According to ML-PBEsol, the (100) surface of ZnBeS2 (Pna21) has an ionization energy of 6.54 eV.
According to ML-r2SCAN, Ba2Cu2ThTe5 (C2/m) has a hole effective mass of 0.64 m_0.
At the ML-r²SCAN+rVV10 level, the (11-20) surface of Bi14GeTcAs8S12 (P3m1) shows a surface formation energy of 0.65 J/m2.
At the ML-r2SCAN level, the Ti3MgCu4(1 1 0) surface (Im-3m) shows a surface formation energy of 1.70 J/m2.